Estimated by a model fitted to DFT

## NiS (112̄0) (R3m) on top of Na (110) (Im3̄m)
surrogate r2SCAN+rVV10 results
ideal work of separation: 1.89 J/m2

## MoO₂ (001) (P4₂/mnm) on top of NiSi₃P₄ (102) (I4̄2m)
surrogate r2SCAN+rVV10 results
remark: this method failed a lab check: work of separation
ideal work of separation: 1.32 J/m2